Surrogate-model predictions

Task: estimate the surrogate HSE06 result for the complex formed by Na at the Mg position and Y at the Mg position in rock salt MgO.
Answer: binding energy (positive if they attract) (between neutral defects) 6.6 eV

Q: What does ML-estimated HSE06 give for the complex formed by Cl at the C position and O at the C position in 3C-SiC?
A: The binding energy (positive if they attract) (Cl_C(+1) + O_C(+2) → Cl_C–O_C(+3)) is 0.15 eV.

Task: estimate the ML-predicted HSE06 result for Fe on Zn's site next to interstitial Li in ZnTe (F-43m).
Answer: binding energy (positive if they attract) (between neutral defects) 0.13 eV

Q: What does estimated HSE06 give for the complex formed by La at the Hf position and W at the Hf position in ferroelectric orthorhombic HfO₂?
A: The binding energy (positive if they attract) (Fermi level at the host's own trapped hole's level) is -0.06 eV.

Q: What does surrogate HSE06 give for the complex formed by Mo at the Zr position and Ti at the Zr position in monoclinic ZrO₂ (P2₁/c)?
A: The binding energy (positive if they attract) (Mo_Zr(-1) + Ti_Zr(-1) → Mo_Zr–Ti_Zr(-2)) is -0.11 eV.

Q: What does ML-HSE06 give for the complex formed by Y at the Al position and Zr at the Al position in α-Al₂O₃?
A: The binding energy (positive if they attract) (Y_Al(0) + Zr_Al(-1) + e⁻ → Y_Al–Zr_Al(-2)) is 0.97 eV.

Q: What does ML-predicted HSE06 give for the complex formed by Li at the In position and Si at the In position in zinc blende InP?
A: The binding energy (positive if they attract) (Li_In(-1) + Si_In(+1) → Li_In–Si_In(0)) is 0.44 eV.

Q: What does surrogate HSE06 give for the complex formed by Al at the In position and interstitial Li in cubic In₂O₃?
A: The binding energy (positive if they attract) (Al_In(0) + Li_i(+1) → Al_In–Li_i(+1)) is 0.2 eV.

Q: What does ML-predicted HSE06 give for the complex formed by interstitial Cr and interstitial N in diamond cubic Si?
A: The binding energy (positive if they attract) (Cr_i(+1) + N_i(0) → Cr_i–N_i(+1)) is 1.46 eV.

Task: estimate the estimated HSE06 result for the complex formed by W at the Ga position and the N self-interstitial in wurtzite GaN.
Answer: binding energy (positive if they attract) (Fermi level at the conduction band's bottom) 1.87 eV

Task: estimate the ML-HSE06 result for F on Si's site next to interstitial H in zinc-blende SiGe (F-43m) (an ordered alloy).
Answer: binding energy (positive if they attract) (F_Si(0) + H_i(-1) → F_Si–H_i(-1)) 1.56 eV

Q: What does ML-predicted HSE06 give for the complex formed by F at the S position and Na at the Zn position in sphalerite (ZnS)?
A: The binding energy (positive if they attract) (between neutral defects) is 4.35 eV.

Q: What does ML-predicted HSE06 give for the complex formed by Ge on a lattice site and Sb on a lattice site in cubic diamond (C)?
A: The binding energy (positive if they attract) (between neutral defects) is -2.87 eV.

Task: estimate the ML-HSE06 result for the complex formed by Ba at the Ga position and an In monovacancy in monoclinic InGaZnO₄ (P2/m) (compositionally ordered alloy).
Answer: binding energy (positive if they attract) (between neutral defects) 2.06 eV

Q: What does estimated HSE06 give for the complex formed by B at the Si position and a Si monovacancy in alpha-quartz SiO₂?
A: The binding energy (positive if they attract) (B_Si(-1) + v_Si(-3) → B_Si–v_Si(-4)) is -1.23 eV.

Task: estimate the ML-predicted HSE06 result for the complex formed by Sr at the Al position and interstitial O in wurtzite AlN (P6₃mc).
Answer: binding energy (positive if they attract) (between neutral defects) 1.06 eV

Q: What does ML-HSE06 give for Mg on Ge's site next to Sn on Ge's site in rutile GeO2 (P42/mnm)?
A: The binding energy (positive if they attract) (between neutral defects) is 0.19 eV.

Task: estimate the estimated HSE06 result for the complex formed by Ti at the Zn position and Ti at the Zn position in zincite (ZnO).
Answer: binding energy (positive if they attract) (Fermi level at mid-gap) -1.63 eV

Task: estimate the ML-HSE06 result for a vacancy of B next to interstitial Na in h-BN (P63/mmc).
Answer: binding energy (positive if they attract) (v_B(-2) + Na_i(+1) → v_B–Na_i(-1)) 5.01 eV

Task: estimate the estimated HSE06 result for the complex formed by Ge at the Ga position and W at the Ga position in zinc blende GaAs.
Answer: binding energy (positive if they attract) (Ge_Ga(+1) + W_Ga(-1) → Ge_Ga–W_Ga(0)) 0.3 eV

Q: What does estimated HSE06 give for the complex formed by N at the P position and interstitial vanadium in zinc blende GaP (F4̄3m)?
A: The binding energy (positive if they attract) (N_P(0) + vanadium_i(+2) → N_P–vanadium_i(+2)) is 0.25 eV.

Q: What does ML-predicted HSE06 give for Re on La's site next to Ta on La's site in rhombohedral LaAlO3 (R-3c)?
A: The binding energy (positive if they attract) (Re_La(+1) + Ta_La(+2) → Re_La–Ta_La(+3)) is 0.2 eV.

Task: estimate the ML-predicted HSE06 result for the complex formed by Zn at the Si position and a Si monovacancy in hafnon (HfSiO₄).
Answer: binding energy (positive if they attract) (Zn_Si(0) + v_Si(0) → Zn_Si–v_Si(0)) 1.34 eV

Q: What does ML-HSE06 give for the complex formed by interstitial Cl and interstitial Li in cubic BAs?
A: The binding energy (positive if they attract) (Cl_i(+1) + Li_i(+1) → Cl_i–Li_i(+2)) is 0.05 eV.